Neural-network predictions for real and hypothetical materials

We ran ML-r2SCAN+rVV10 on the RuTe bilayer (remark: this method failed a lab check) and found that its energy per unit area required to separate the layers is 0.49 J/m2. We ran ML-GW (G₀W₀@r2SCAN) on rhombohedral Sc2S3 [R-3c] and found that its predicted energy gap is 3.1 eV. When sodium bromide (100) [Fm-3m] covered by barium tritelluride (001) [P-421m] is calculated with ML-r2SCAN+rVV10 (remark: this method failed a lab check), the work per unit area to separate the interface into two free surfaces is 0.1 J/m2. When monolayer Bi2Te3 on Ir(110) is calculated with ML-r2SCAN+rVV10, the unrelaxed work of adhesion is 3.1 J/m2. When the (10-10) surface of hexagonal Hf4Ta2Sn3C4 [P63/mmc] is calculated with ML-r2SCAN, the specific surface energy is 1.7 J/m2. When a-Fe76B19Co5 is calculated with ML-r2SCAN (remark: a learned potential made the glass), the energy of formation ΔE_f is 0.0 eV/atom. We ran ML-r2SCAN on a single technetium impurity atom in cubic Sc [Im-3m] and found that its impurity solution energy relative to its pure element is 0.1 eV. When the (0001) surface of rhombohedral Te3MoO9 [R-3] (from the bulk band edges) is calculated with ML-r2SCAN, the valence band maximum below the vacuum level is 6.8 eV. We ran ML-r2SCAN+rVV10 on the (001) surface of monoclinic CsNb(PO4)2 [C2/m] and found that its valence band maximum below the vacuum level is 5.8 eV. When rhombohedral PbTeO3 [R3m] is calculated with ML-r2SCAN, the formation energy from the elements is -1.1 eV/atom. When H(i) in rhombohedral CuSCN [R3m] is calculated with ML-r2SCAN with HSE06 band edges (remark: further charges may be stable), the (0/−) thermodynamic transition level above the valence band edge is 1.1 eV. We ran ML-r2SCAN with hybrid band edges on amorphous Be0.6Zr0.4O1.4 on top of germanium (remark: a learned potential made the glass; this method failed a lab check) and found that its conduction band discontinuity (Be0.6Zr0.4O1.4 relative to Ge) is 2.8 eV.